Approximate values: calculated results with some random noise added.

In this work, the E_seg (relative to bulk In0.5Ga0.5P) for Ge in place of Ga or In at the interface of In0.5Ga0.5P on GaAs(001) (0.78×10¹⁴ per cm²) at the approximate r2SCAN level is about -0.1 eV.
Estimated partition energy ΔE_part (Si0.75Ge0.25 − Si) for the Cu interstitial at the interface between Si0.75Ge0.25 and the Si(001) substrate (areal density 1.69 × 10¹⁴ cm⁻²) (remark: the alloy is an ordered stand-in) (approximate HSE06): 0.15 eV.
Density functional theory with approximate r2SCAN puts the highest TS energy among impurity hops for diffusion of the As_P-v_P complex in zinc-blende InP (-1 charge state) at about 1.77 eV.
For a SnSe/BiOI van der Waals heterostructure (remark: unreliable, as it has next to no gap; this method failed a lab check: barrier for holes), approximate r2SCAN+rVV10 with HSE06 band edges gives the valence band offset of BiOI with respect to SnSe as -2.20 eV.
Approximate r2SCAN (Ansatz, on VASP's structure) ΔΦ_Bn for As for Si in the film (site 1, with 2 Ti and 4 Si as neighbours) at a contact of amorphous Ti0.50Si0.50 on Si, sample 6: about -0.2 eV.
The entry for the P-doped a-Ti0.50Si0.50/Si contact (sample 3, dopant on Si site 1 in plane 4, with 4 Si neighbors) records the approximate r2SCAN (VASP, relaxed) ΔΦ_Bn as about -0.36 eV.
The entry for the monolayer WS2/Cu (110) interface (remark: this method failed a lab check: a barrier's change between two contacts, against spectra) records the approximate r2SCAN+rVV10 with HSE06 band edges n-type Schottky barrier as 0.53 eV.
Turning to Se_i in the a-Ti0.50Si0.50 layer of a contact to Si (site 2, coordination 2 Ti + 6 Si, sample 1), the approximate r2SCAN (VASP, relaxed, force limit: 0.01) ΔE_seg (bulk reference) amounts to -1.87 eV.
The approximate HSE06 trap depth E_c − E_t (1-/2-) for Li on Be's site next to a vacancy of Be in wurtzite BeO (P63mc) (remark: Li_Be–v_Be can rearrange into a lower defect) is about 7.4 eV.
Checked the approximate HSE06 E_seg (relative to bulk In0.5Ga0.5P) for Be_Al, Be_Ga or Be_In at the In0.5Al0.5P/In0.5Ga0.5P(001) interface (areal density 1.55 × 10¹⁴ cm⁻²) and got 0.02 eV.
